A machine-learned model estimated all of the following values to approximate the stated functional; they are not calculations or measurements. Some random noise has been added.

Going by ML-estimated HSE, the pairing energy for neutral defects (positive = bound) for substitutional Au on the Si site paired with interstitial B in quartz (O$_{2}$Si) (P3$_{2}$21) should be 8.5 eV.
In this work, the pairing energy (isolated defects minus complex) for neutral defects for Cu on N's site next to Re on N's site in Si2N2O (Cmc21) at the ML-estimated HSE level is 1.5 eV.
Note that the ML-estimated HSE association energy (neutral pair from neutral constituents, > 0 is attractive) for H at the O position next to Ni in an interstitial position in rutile TiO2 is 2.1 eV.
For Fe on Ce's site next to interstitial Ni in ceria (CeO2) (Fm-3m), we find the ML-estimated HSE pair binding energy (energy released on pairing) for neutral defects to be 3.1 eV.
Method: ML-estimated HSE; property: binding energy (neutral pair from neutral constituents, > 0 is attractive); structure: a pair made of Cu at an interstitial site and a H-for-As substitution in B3 AlAs; value: 2.0 eV.
